A fitted model's guesses for possibly hypothetical materials:

When Au3NbSn4 (space group P2/m) is calculated with ML-DFT-HSE06, the predicted band gap is 0.00 eV.
We ran ML-DFT-HSE06 on tin selenide (SnSe) (space group P213) and found that its predicted band gap is 1.54 eV.